# Predictions of a model fitted to DFT (not first-principles results)

ML-r2SCAN+rVV10 with HSE06 band edges run on Ir(111) coating on orthorhombic perovskite-structured YAlO₃(010) finished: electron barrier = 4.37 eV
ML-r2SCAN+rVV10 with HSE06 band edges run on Os(0001) on SiO2(111) (α-cristobalite structure) finished: electron barrier = 4.95 eV
ML-r2SCAN+rVV10 with HSE06 band edges run on Hf(0001) on LiGaO2(100) (β-NaFeO2 structure) finished: electron barrier = 0.78 eV
ML-r2SCAN+rVV10 with HSE06 band edges run on CuPd(110) coating on γ-LiAlO2-structured LiAlO₂(100) finished: electron barrier = 2.71 eV
ML-r2SCAN+rVV10 with HSE06 band edges run on Pt(111) coating on zircon-structured ZrSiO₄(100) finished: electron barrier = 2.81 eV
ML-r2SCAN+rVV10 with HSE06 band edges run on Cu(111) coating on Sn-terminated orthorhombic perovskite-structured CaSnO₃(010) finished: electron barrier = 1.44 eV
ML-r2SCAN+rVV10 with HSE06 band edges run on Ir(001) on LiYF4(101) (scheelite structure) finished: electron barrier = 4.91 eV
ML-r2SCAN+rVV10 with HSE06 band edges run on Fe(110) coating on orthorhombic perovskite-structured LaInO₃(100) finished: electron barrier = 1.01 eV
ML-r2SCAN+rVV10 with HSE06 band edges run on Li(110) coating on SiO₂(001) (α-cristobalite type) finished: electron barrier = 2.09 eV
ML-r2SCAN+rVV10 with HSE06 band edges run on Cu(001) coating on spinel-structured MgAl₂O₄(001) finished: electron barrier = 3.08 eV
ML-r2SCAN+rVV10 with HSE06 band edges run on Zr(0001) coating on Hf-terminated orthorhombic perovskite-structured SrHfO₃(101) finished: electron barrier = 1.59 eV
ML-r2SCAN+rVV10 with HSE06 band edges run on CuPd(110) coating on SiO₂(101) (α-cristobalite type) finished: electron barrier = 4.00 eV
ML-r2SCAN+rVV10 with HSE06 band edges run on Co(0001) coating on orthorhombic perovskite-structured LaGaO₃(120) finished: electron barrier = 2.36 eV
ML-r2SCAN+rVV10 with HSE06 band edges run on Ru(0001) coating on rock salt-structured KBr(110) finished: electron barrier = 2.08 eV
ML-r2SCAN+rVV10 with HSE06 band edges run on Na(110) coating on zircon-structured ScPO₄(100) finished: electron barrier = 1.06 eV
ML-r2SCAN+rVV10 with HSE06 band edges run on CuZn(110) coating on sinoite-structured Si₂N₂O(110) finished: electron barrier = 4.17 eV
ML-r2SCAN+rVV10 with HSE06 band edges run on AgMg(110) coating on fluorite-structured ThO₂(111) finished: electron barrier = 1.94 eV
ML-r2SCAN+rVV10 with HSE06 band edges run on AgMg(110) coating on orthorhombic perovskite-structured SrHfO₃(001) finished: electron barrier = 1.55 eV
ML-r2SCAN+rVV10 with HSE06 band edges run on Cu(001) coating on fluorite-structured CaF₂(111) finished: electron barrier = 3.70 eV
ML-r2SCAN+rVV10 with HSE06 band edges run on CuPd(110) coating on orthorhombic perovskite-structured NaTaO₃(010) finished: electron barrier = 0.79 eV
ML-r2SCAN+rVV10 with HSE06 band edges run on Bi(0001) coating on rock salt-structured BaO(110) finished: electron barrier = 0.85 eV
ML-r2SCAN+rVV10 with HSE06 band edges run on Na(110) on SiC(10−10) (4H structure) finished: electron barrier = 1.66 eV
ML-r2SCAN+rVV10 with HSE06 band edges run on Pt₃Sn(111) coating on ilmenite-structured ZnTiO₃(0001) finished: electron barrier = 2.33 eV
ML-r2SCAN+rVV10 with HSE06 band edges run on Sn(100) on CaF2(110) (fluorite structure) finished: electron barrier = 4.35 eV
ML-r2SCAN+rVV10 with HSE06 band edges run on Pd(111) on NaCl(001) (rock salt structure) finished: electron barrier = 3.19 eV
ML-r2SCAN+rVV10 with HSE06 band edges run on Ce(111) coating on GeO₂(100) (rutile type) finished: electron barrier = 0.01 eV
ML-r2SCAN+rVV10 with HSE06 band edges run on Cd(0001) coating on Si-terminated X1 oxyorthosilicate-structured La₂SiO₅(010) finished: electron barrier = 2.10 eV
ML-r2SCAN+rVV10 with HSE06 band edges run on Os(0001) coating on Zr-terminated orthorhombic perovskite-structured SrZrO₃(101) finished: electron barrier = 2.34 eV
ML-r2SCAN+rVV10 with HSE06 band edges run on Ag(001) on Ga2O3(11−20) (corundum structure) finished: electron barrier = 0.55 eV
ML-r2SCAN+rVV10 with HSE06 band edges run on Pt(111) coating on rock salt-structured NaCl(001) finished: electron barrier = 3.78 eV
ML-r2SCAN+rVV10 with HSE06 band edges run on CuPd(110) on AlF3(11−20) (rhombohedral trifluoride structure) finished: electron barrier = 1.88 eV
ML-r2SCAN+rVV10 with HSE06 band edges run on Cu(111) on ThO2(110) (fluorite structure) finished: electron barrier = 3.35 eV